# Predictions of a model fitted to DFT (not first-principles results)

Compound & Functional & Remark & Result \\
\hline
InP0.875As0.125–In0.3125Al0.1875Ga0.5As0.5Sb0.5 heterointerface grown on Ge(110) & ML-HSE06 with spin–orbit coupling & this method failed a lab check & hole barrier from InAs0.125P0.875 into In0.3125Al0.1875Ga0.5As0.5Sb0.5 -0.84 eV \\
In0.875Al0.125As0.8125Sb0.1875–AlSb heterointerface grown on GaSb(001) & ML-HSE06 with spin–orbit coupling & this method failed a lab check & hole barrier from In0.875Al0.125As0.8125Sb0.1875 into AlSb -0.08 eV \\
Ga0.5625In0.4375As–Hg0.3125Cd0.5Mg0.1875S0.875Se0.125 heterointerface grown on InAs0.4375P0.5625(001) & ML-HSE06 with spin–orbit coupling & this method failed a lab check & hole barrier from In0.4375Ga0.5625As into Hg0.3125Cd0.5Mg0.1875S0.875Se0.125 1.09 eV \\
Al0.375Ga0.625As/AlAs0.8125P0.1875 on GaP0.75Sb0.25(001) & ML-HSE06 with spin–orbit coupling & this method failed a lab check & hole barrier from Al0.375Ga0.625As into AlAs0.8125P0.1875 0.49 eV \\
Ga0.75In0.25Sb–InP0.6875As0.3125 heterointerface grown on InP(110) & ML-HSE06 with spin–orbit coupling & this method failed a lab check & hole barrier from In0.25Ga0.75Sb into InAs0.3125P0.6875 1.20 eV \\
GaSb0.9375As0.0625–Ga0.125Al0.875As heterointerface grown on AlAs0.6875Sb0.3125(001) & ML-HSE06 with spin–orbit coupling & this method failed a lab check & hole barrier from GaAs0.0625Sb0.9375 into Al0.875Ga0.125As 1.30 eV \\
Al0.9375In0.0625P–In0.25Al0.5Ga0.25P heterointerface grown on GaAs(001) & ML-HSE06 with spin–orbit coupling & this method failed a lab check & hole barrier from In0.0625Al0.9375P into In0.25Al0.5Ga0.25P -0.18 eV \\
AlP0.3125As0.6875–In0.1875Ga0.8125As0.75Sb0.25 heterointerface grown on GaAs(001) & ML-HSE06 with spin–orbit coupling & this method failed a lab check & hole barrier from AlAs0.6875P0.3125 into In0.1875Ga0.8125As0.75Sb0.25 -1.16 eV \\
Al0.125Ga0.875As0.75Sb0.25–CdSe heterointerface grown on In0.1875Ga0.8125As(110) & ML-HSE06 with spin–orbit coupling & this method failed a lab check & hole barrier from Al0.125Ga0.875As0.75Sb0.25 into CdSe 0.83 eV \\
In0.25Ga0.75N/In0.0625Al0.9375N on ZnO(10−10) & ML-HSE06 with spin–orbit coupling & this method failed a lab check & hole barrier from In0.25Ga0.75N into In0.0625Al0.9375N 0.65 eV \\
Ga0.625Al0.375As–In0.4375Al0.5625As0.5P0.5 heterointerface grown on Sn(110) & ML-HSE06 with spin–orbit coupling & this method failed a lab check & hole barrier from Al0.375Ga0.625As into In0.4375Al0.5625As0.5P0.5 0.33 eV \\
In0.625Ga0.375As/CdSe0.8125Te0.1875 on Hg0.25Mg0.75Te(001) & ML-HSE06 with spin–orbit coupling & this method failed a lab check & hole barrier from In0.625Ga0.375As into CdSe0.8125Te0.1875 0.69 eV \\
In0.9375Ga0.0625As/In0.5625Al0.4375As0.5Sb0.5 on InP(001) & ML-HSE06 with spin–orbit coupling & this method failed a lab check & hole barrier from In0.9375Ga0.0625As into In0.5625Al0.4375As0.5Sb0.5 -0.28 eV \\
Al0.0625Ga0.9375As0.5625Sb0.4375–In0.0625Al0.9375As0.375Sb0.625 heterointerface grown on InAs(001) & ML-HSE06 with spin–orbit coupling & this method failed a lab check & hole barrier from Al0.0625Ga0.9375As0.5625Sb0.4375 into In0.0625Al0.9375As0.375Sb0.625 0.40 eV \\
In0.3125Al0.25Ga0.4375As0.25P0.75–GaP0.625As0.375 heterointerface grown on In0.125Al0.875As(001) & ML-HSE06 with spin–orbit coupling & this method failed a lab check & hole barrier from In0.3125Al0.25Ga0.4375As0.25P0.75 into GaAs0.375P0.625 -0.30 eV \\
InSb0.0625As0.9375–Al0.625In0.375As heterointerface grown on InP(001) & ML-HSE06 with spin–orbit coupling & this method failed a lab check & hole barrier from InAs0.9375Sb0.0625 into In0.375Al0.625As 0.52 eV \\
In0.9375Ga0.0625As0.8125Sb0.1875–In0.3125Al0.6875As0.25P0.75 heterointerface grown on GaSb(110) & ML-HSE06 with spin–orbit coupling & this method failed a lab check & hole barrier from In0.9375Ga0.0625As0.8125Sb0.1875 into In0.3125Al0.6875As0.25P0.75 0.46 eV \\
In0.5Ga0.5As0.1875P0.375Sb0.4375/InP on InAs(001) & ML-HSE06 with spin–orbit coupling & this method failed a lab check & hole barrier from In0.5Ga0.5As0.1875P0.375Sb0.4375 into InP 0.53 eV \\
In0.4375Ga0.5625As0.1875P0.8125–In0.375Ga0.625As0.3125P0.6875 heterointerface grown on GaAs(001) & ML-HSE06 with spin–orbit coupling & this method failed a lab check & hole barrier from In0.4375Ga0.5625As0.1875P0.8125 into In0.375Ga0.625As0.3125P0.6875 -0.08 eV \\
Ga0.8125Al0.1875Sb–In0.4375Al0.5625P0.625Sb0.375 heterointerface grown on InP(001) & ML-HSE06 with spin–orbit coupling & this method failed a lab check & hole barrier from Al0.1875Ga0.8125Sb into In0.4375Al0.5625P0.625Sb0.375 0.80 eV \\
Mg0.3125Cd0.6875Se–Cd0.9375Zn0.0625Se heterointerface grown on InAs(001) & ML-HSE06 with spin–orbit coupling & this method failed a lab check & hole barrier from Cd0.6875Mg0.3125Se into Zn0.0625Cd0.9375Se -0.21 eV \\
In0.5625Al0.1875Ga0.25As–Cd0.625Zn0.375Se heterointerface grown on InP(001) & ML-HSE06 with spin–orbit coupling & this method failed a lab check & hole barrier from In0.5625Al0.1875Ga0.25As into Zn0.375Cd0.625Se 0.72 eV \\
GaSb0.1875As0.8125–Ga0.5625In0.4375As heterointerface grown on In0.25Ga0.75As(001) & ML-HSE06 with spin–orbit coupling & this method failed a lab check & hole barrier from GaAs0.8125Sb0.1875 into In0.4375Ga0.5625As 0.14 eV \\
Ga0.6875In0.3125N–CdSe heterointerface grown on GaN(10−10) & ML-HSE06 with spin–orbit coupling & this method failed a lab check & hole barrier from In0.3125Ga0.6875N into CdSe -0.07 eV \\